Machine-learning estimates for real and hypothetical materials

formula  symmetry  method  result
CuMnInSe₃  P4̄  ML-HSE06  ε_∞ 6.89
Sr₂Cu(NO₄)₂  C2/m  ML-HSE06  ε_∞ 2.68
MgFe2O4  Imma  ML-HSE06  ε_∞ 4.52
LiSbUO6  Pbcn  ML-r2SCAN  ε_∞ (r2SCAN) 4.17